Rough figures, taken from calculations and perturbed at random

At the approximate HSE06 level, F on O's site next to Ti on Al's site in α-Al2O3 [R-3c] shows a pair binding energy (F_O⁺ + Ti_Al⁺ → (F_O-Ti_Al)²⁺, energy released on pairing) of -1.23 eV. At the approximate HSE06 level, Sc on Hf's site next to Y on Hf's site in HfO2 [Pca21] shows a pair binding energy (Sc_Hf⁻ + Y_Hf⁻ → (Sc_Hf-Y_Hf)²⁻, energy released on pairing) of -0.6 eV. At the approximate r2SCAN level, interstitial Li diffusion in SiO2 [#154] (α-quartz, +1 charge state) shows a barrier to migration in the [0 0 1] direction of 0.06 eV. At the approximate HSE06 level, Al on Zr's site next to Y on Zr's site in monoclinic ZrO2 [P21/c] shows a pair binding energy (Al_Zr⁻ + Y_Zr⁻ → (Al_Zr-Y_Zr)²⁻, energy released on pairing) of -0.03 eV. At the approximate HSE06 level, a B-on-Ge substitution in alpha-quartz GeO2 shows a charge-state transition level (0/-) referenced to the VBM of 1.91 eV. At the approximate HSE06 level, the F-Ge pair (F_C–Ge_Si) in 4H-SiC shows a charge-state transition level (+/0) referenced to the VBM of 2.66 eV. At the approximate r2SCAN level, interstitial C diffusion in ZrHfO4 [#7] (ordered ferroelectric, +4 charge state) shows a barrier to migration in the [1 0 0] direction of 0.78 eV. At the approximate HSE06 level, the As-H pair (As_N–H_i) in GaN shows a pair binding energy (As_N⁰ + H_i⁺ → (As_N-H_i)⁺, energy released on pairing) of 0.06 eV. According to approximate HSE06, the B-vacancy pair (B_Al–V_N) in AlN (remark: B_Al–v_N can rearrange into a lower defect) has a charge-state transition level (2+/+) referenced to the VBM of 1.62 eV. At the approximate HSE06 level, the Li-vacancy pair (Li_Zn–V_Ga) in ZnGaInO4 [#10] (ordered mixed crystal) (remark: Li_Zn–v_Ga(-3) can rearrange into a lower defect; Li_Zn–v_Ga can rearrange into a lower defect; v_Ga(-2) can rearrange into a lower defect; v_Ga can rearrange into a lower defect) shows a pair binding energy (Li_Zn⁻ + V_Ga²⁻ → (Li_Zn-V_Ga)³⁻, energy released on pairing) of -0.68 eV. According to approximate HSE06, the Te-O pair (Te_Si–O_i) in Si has a pair binding energy (Te_Si⁰ + O_i⁰ → (Te_Si-O_i)⁰, energy released on pairing) of -0.03 eV. According to approximate HSE06, the P-Ti pair (P_Si–Ti_Hf) in zircon-type HfSiO4 has a charge-state transition level (0/-) referenced to the VBM of 5.85 eV. At the approximate HSE06 level, F on O's site next to N on O's site in rutile SnO2 [P42/mnm] (remark: F_O–N_O(+5) may not be converged; the host may rearrange around F_O–N_O(+5)) shows a charge-state transition level (5+/+) referenced to the VBM of 0.53 eV. At the approximate HSE06 level, the As-C pair (As_Ge–C_Ge) in Ge shows a charge-state transition level (0/-) referenced to the VBM of 0.82 eV. According to approximate HSE06, the Si-Si pair (Si_Sc–Si_Sc) in cubic Sc2O3 has a charge-state transition level (0/2-) referenced to the VBM of 5.05 eV. At the approximate r2SCAN level, interstitial In diffusion in C [#227] (diamond-cubic, +1 charge state) (remark: In r2SCAN a form with the displaced host atom further from the guest, or the host further rearranged, lies up to 0.6 eV below the lowest compact form; At the highest saddle the closed shell isn't the lowest electronic state; If the spin changes on the way, to 2 unpaired electrons, the barrier in r2SCAN could be as low as 4.68 eV; If the spin changes on the way, to 2 unpaired electrons, the barrier in HSE06 could be as low as 4.81 eV) shows a migration energy (Em) for three-dimensional transport of 4.37 eV.